Estimated by a model fitted to DFT

formula  symmetry  system  method  remark  result
2H-WSe2  P63/mmc  Nb on W's site next to Zn on W's site  ML-predicted hybrid DFT (HSE06)  shallow levels aren't counted  transition level below conduction band (-2/-3) 0.23 eV
3C-SiC  F-43m  P on Si's site next to a vacancy of C  ML-predicted hybrid DFT (HSE06)  shallow levels aren't counted  transition level below conduction band (+1/0) 0.33 eV